A fitted model's guesses for known or invented materials:

compound; symmetry; case; theory; E_vac − EF [eV]
MoPt12In3; P4/mmm; (102) surface; ML-r2SCAN; 4.94
orthorhombic ZrMnFe; Amm2; (122) facet; ML-r2SCAN; 3.73
rhombohedral LaCrAs2; R-3m; (0001) facet; ML-r2SCAN; 2.40
monoclinic PdGaTe4; P2/m; (111) facet; ML-r2SCAN+rVV10; 5.00
tetragonal Ti2Pt9Cu; P4/mmm; (112) facet; ML-r2SCAN; 5.22
orthorhombic CeRuAl; Pnma; (001) facet; ML-r2SCAN; 2.81
monoclinic PdAu2Sb2; P2_1/m; (110) facet; ML-r2SCAN+rVV10; 4.74
hexagonal Sm2Zn17; P6_3/mmc; (10-10) facet; ML-r2SCAN; 3.98